Formula & Space group & Case & Functional & Remark & Result \\
\hline
Ta2Mn3B4 & P21/c & (100) surface & ML-DFT (r2SCAN) & - & hydrogen adsorption energy calculated with the r²SCAN functional -1.0 eV \\
amorphous Si69Sb31 oxide & - & - & ML-r2SCAN+rVV10 & a learned potential made the glass & elastic modulus (E) 61 GPa \\
C3H5N13O2 & C2/c & - & ML-r2SCAN+rVV10 & - & formation energy 0.1 eV/atom \\
Al1 In10 Mg3 Sc8 & Pm & - & ML-DFT-PBEsol & - & room-temperature resistivity 39 uOhm cm \\
Ba$_{x}$Ca$_{1-x}$HfO$_{3}$ (x = 0.5)/Ba$_{0.5}$Sr$_{0.5}$Zr$_{0.25}$Sn$_{0.75}$O$_{3}$ heterojunction (substrate: CaZrO$_{3}$(001)) & - & - & an ML model of a dielectric-dependent hybrid+SOC & this method failed a lab check & band offset CBM(Ba$_{0.5}$Sr$_{0.5}$Zr$_{0.25}$Sn$_{0.75}$O$_{3}$) − CBM(Ba$_{0.5}$Ca$_{0.5}$HfO$_{3}$) -0.9 eV \\
amorphous (TiO$_{2}$)$_{0.842}$(Al$_{2}$O$_{3}$)$_{0.053}$(ZrO$_{2}$)$_{0.105}$ & - & - & ML-r2SCAN+rVV10 & a learned potential made the glass & mass density 4.0 g/cm3 \\
Ru1 Si1 Y1(210) surface & Pnma & - & ML-DFT (r2SCAN) & - & vacuum work function 3.7 eV \\
HfN–4H-SiC(000$\bar{1}$) interface & - & - & ML-r2SCAN with HSE06 band edges & this method failed a lab check & Schottky barrier height for electrons 1.0 eV \\